Surrogate-model predictions

1. beta-gallium oxide, I_O–C_O center: ML-estimated HSE06 (remark: shallow levels aren't counted) charge-state transition level (-/+) referenced to the VBM 3.44 eV
2. 4H-SiC in P63mc, Mg on Si's site next to Ru on C's site: ML-HSE06 (remark: shallow levels aren't counted) charge-state transition level (2+/3+) referenced to the VBM 0.27 eV
3. β-silicon nitride in P63/m, Ti_Si–Sn_Si center: ML-predicted HSE06 (remark: shallow levels aren't counted) charge-state transition level (3-/2-) referenced to the VBM 4.63 eV
4. monoclinic hafnium oxide in P21/c, Se_O–Cu_Hf center: ML-HSE06 (remark: shallow levels aren't counted) charge-state transition level (3-/2-) referenced to the VBM 3.41 eV
5. theta-alumina, Si_O–Cu_Al center: ML-estimated HSE06 (remark: shallow levels aren't counted) charge-state transition level (2-/-) referenced to the VBM 4.59 eV
6. monoclinic zirconia in P21/c, Be_i–Sr_Zr center: ML-predicted HSE06 (remark: shallow levels aren't counted) charge-state transition level (0/2+) referenced to the VBM 0.87 eV
7. InGaZnO4 (IGZO) in P2/m, Mg_In–Be_Zn center, an ordered alloy: surrogate HSE06 (remark: shallow levels aren't counted) charge-state transition level (-/0) referenced to the VBM 0.69 eV
8. wurtzite AlN in P63mc, Ge on Al's site next to interstitial Be: ML-HSE06 (remark: shallow levels aren't counted) charge-state transition level (-/+) referenced to the VBM 4.6 eV
9. rutile titanium dioxide, Cr_i–Sn_Ti center: estimated HSE06 (remark: shallow levels aren't counted) charge-state transition level (3+/4+) referenced to the VBM 0.11 eV
10. alpha-quartz silica, O_i–Al_Si center: ML-HSE06 (remark: shallow levels aren't counted) charge-state transition level (+/2+) referenced to the VBM 0.24 eV
11. zinc-blende GaSb in F-43m, Cl on Sb's site next to Zr on Ga's site: ML-estimated HSE06 (remark: shallow levels aren't counted) charge-state transition level (0/+) referenced to the VBM 0.63 eV